Surrogate-model predictions for possibly hypothetical materials.

[an ML model of the study of adsorption in HSE06 (starting from r²SCAN's structures)] ZrB8C7 [R-3m], (0001) surface: HSE06-calculated fluorine adsorption energy ΔE_F = 0.2 eV
[ML-r²SCAN+rVV10] Nb2PtS4Se2 [C2/m]: modulus of rigidity (G) = 25 GPa
[ML-r2SCAN meta-GGA] Ta2Mo3O14 [R-3m]: ε∞ (r2SCAN) = 4.1
[ML-DD-RSH-CAM] AsSbSnZn [Cc], lithium incorporated on the zinc sublattice (remark: further charges may be stable): acceptor ionization energy (0/-1) = 0.0 eV
[ML-r2SCAN meta-GGA] amorphous Sn28.2In3.7Si2O66 (remark: a learned potential made the glass): static dielectric constant ε0 = 14
[ML-r2SCAN meta-GGA] amorphous Ga18.6Sn13.2Zn7O61.2 (remark: a learned potential made the glass): static dielectric constant ε0 = 13
[ML-DFT (PBEsol)] Ti2ReSi4 [P42nm]: modulus of rigidity (G) = 121 GPa
[ML-r2SCAN meta-GGA] Gd3Pd4Zn4 [Immm]: B0 = 99 GPa
[ML-r²SCAN with HSE06 band edges] NdO8RbW2 [Pbcn], neodymium vacancy (remark: further charges may be stable; 4f levels left out): acceptor ionization energy (0/-1) = 1.8 eV
[ML-HSE06 hybrid DFT] Ag2MgS3SnTe [Cm]: high-frequency dielectric constant = 6.2
[an ML model of a dielectric-dependent hybrid + SOC] β-(AlxIn1−x)2O3 (x = 0.75)/β-AlLuO3 interface, coherently strained to (010)-oriented β-Ga2O3 (remark: this method failed a lab check): valence band offset of β-Al1.5In0.5O3 with respect to β-AlLuO3 = -0.5 eV
[ML-r2SCAN meta-GGA] Ba5Ga4Pt4Rb4Zn4 [I-43m]: free-carrier plasma frequency = 1.9 eV
[ML-r2SCAN meta-GGA] B2NiRb2 [Pnnm]: ΔHf = 0.1 eV per atom
[ML-r²SCAN+rVV10] amorphous Cr41Ta20La20Zr19 oxide (remark: a learned potential made the glass): Young's modulus = 75 GPa
[ML-r²SCAN+rVV10] K(110) deposited on C(0001) (graphite structure) (remark: this method failed a lab check): work of separation W_sep = 0.5 J/m^2
[ML-r²SCAN+U] TiO2 [P3221], neutral O vacancy, O-rich: defect formation enthalpy ΔHf = 5.8 eV